Estimated by a model fitted to DFT

ML-estimated HSE06 predicts that Si_O–C_Al in sapphire (Al2O3) (remark: shallow levels aren't counted) has a transition level ε(-3/-1) measured from the VBM of 5.8 eV. ML-HSE06 gives Si_O–Al_Hf in Hf1 O4 Zr1 in Pc (an ordered alloy) (remark: shallow levels aren't counted) a transition level ε(-3/-1) measured from the VBM of 3.8 eV. ML-predicted HSE06 gives Te_N–Nb_Ga in Ga1 N1 (remark: shallow levels aren't counted) a transition level ε(+1/+2) measured from the VBM of 1.93 eV. ML-predicted HSE06 predicts that Te on Si's site next to interstitial Cu in diamond cubic Si in Fd-3m has a complex binding energy (neutral defects, positive means attraction) of 0.61 eV. surrogate HSE06 predicts that S on P's site next to interstitial F in zinc-blende InP in F-43m has a complex binding energy (S_P^{+1} + F_i^{-1} -> (S_P–F_i)^{0}, positive means attraction) of 0.49 eV. ML-predicted HSE06 predicts that Sr_Ga–Ni_Ga in β-Ga2O3 in C2/m has a complex binding energy (Ni_Ga^{+1} + Sr_Ga^{-1} -> (Ni_Ga–Sr_Ga)^{0}, positive means attraction) of 0.71 eV. ML-estimated HSE06 gives O_i–Be_Si in alpha-quartz SiO2 a complex binding energy (Be_Si^{+1} + O_i^{+1} -> (Be_Si–O_i)^{+2}, positive means attraction) of 2.66 eV. ML-r2SCAN gives migration of the Ge_Be–V_Be pair in Be1 O1 in P63mc (wurtzite, 2- charge state) a migration barrier of 2.24 eV. estimated HSE06 predicts that Fe on Al's site next to Ge on Al's site in wurtzite AlN in P63mc (remark: shallow levels aren't counted) has a transition level ε(-2/0) measured from the VBM of 5.11 eV. estimated r2SCAN predicts that Si migration by the interstitial mechanism in WS2 in P63/mmc (bulk 2H, charge +4) has a migration barrier of 1.57 eV. estimated HSE06 predicts that Mg on Hf's site next to P on O's site in monoclinic HfO2 in P21/c (remark: shallow levels aren't counted) has a transition level ε(-1/+1) measured from the VBM of 3.2 eV. ML-r2SCAN gives migration of the As_C–V_C pair in C1 Si1 in P63mc (4H, 1- charge state) a migration barrier of 3.99 eV. ML-estimated HSE06 gives Si_Ge–Na_Ge in rutile GeO2 in P42/mnm a complex binding energy (Na_Ge^{-1} + Si_Ge^{0} -> (Na_Ge–Si_Ge)^{-1}, positive means attraction) of 0.45 eV. ML-predicted HSE06 gives Nb_Ga–N_As in As1 Ga1 (remark: shallow levels aren't counted) a transition level ε(0/+1) measured from the VBM of 0.44 eV. surrogate HSE06 predicts that P migration by the interstitial mechanism in SrTiO3 in I4/mcm (tetragonal, charge -1) has a migration barrier of 1.25 eV. ML-r2SCAN predicts that migration of the Sb_Ti–V_Ti pair in Ti in P63/mmc (hcp) has a migration barrier of 0.73 eV.